## amorphous 75.7Al₂O₃–14.4SiO₂–4.5Bi₂O₃–5.4SrO (mol%)
ML-r2SCAN with HSE06's shift results
remark: a learned potential made the glass; this method failed a lab check
predicted Tauc optical gap: 5.0 eV

## Cs₂BaTe₄Au₄ (P3₂)
ML-r2SCAN+rVV10 results
incompressibility: 24 GPa